The following values are all machine-learning estimates of the named functional's results, rather than calculations or measurements. Some random noise has been added.

Method: surrogate r2SCAN meta-GGA; property: bulk-to-interface segregation energy; structure: an interface between GdSi₂ and Si(100) containing Bi on the Si sublattice (remark: an idealized interface); value: -1.8 eV.
The surrogate r2SCAN+rVV10 number for the impurity-modified work of separation of the Cu(001)/Al-terminated V₂AlC(0001) junction incorporating an amount of H equivalent to 1/4 ML (remark: this method has passed no lab check, and failed one on pairs that react) is 3.2 J/m2.
The surrogate r2SCAN meta-GGA functional places the impurity-modified work of separation for Sn(100)/SnO₂(101) with a sheet density of 6.4e14 Mn atoms per cm² between film and substrate (remark: not checked against measurements) at 1.1 J/m2.
[surrogate HSE06 hybrid DFT] The binding energy (positive if they attract) (between neutral defects) for the O<sub>i</sub>–Au<sub>i</sub> complex in CuAu-I ordered In<sub>0.5</sub>Ga<sub>0.5</sub>As (P-4m2, alloy with ordered site occupancy) is 0.40 eV.
We report the surrogate HSE06 hybrid DFT binding energy (positive if they attract) (between neutral defects) for the (Nb_i + S_i) complex in zinc-blende boron arsenide as 1.74 eV.
Based on surrogate r2SCAN meta-GGA, the segregation energy per dopant atom for substitutional Al at the boundary between SiGe(100) and a film of TaSn₂ (relaxed from COD 1527604) (remark: an idealized interface) is estimated at -0.8 eV.
The surrogate HSE06 hybrid DFT data give the pairing energy (positive means attraction) for neutral pair from neutral constituents for a beryllium substitutional on silicon neighboring boron at an interstitial site in zinc-blende Si0.5Ge0.5 (an ordered alloy) as 2.0 eV.
According to surrogate HSE06 hybrid DFT, the E_bind (positive means attraction) for neutral pair from neutral constituents for a defect pair of interstitial S and interstitial Pd (S_i–Pd_i) in zinc telluride equals about 1.8 eV.
Question: For a Ba-on-Si substitution neighboring a Co-on-Ge substitution in zinc-blende SiGe (alloy in an ordered configuration), what is the binding energy of the complex (neutral defects, energy cost of separating the pair) in surrogate HSE06 hybrid DFT? Answer: 1.8 eV.
Result for the Ti-Cu pair (Ti_i–Cu_i) in gallium antimonide, surrogate HSE06 hybrid DFT level, complex binding energy for neutral pair from neutral constituents (energy released on pairing): about 1.0 eV.
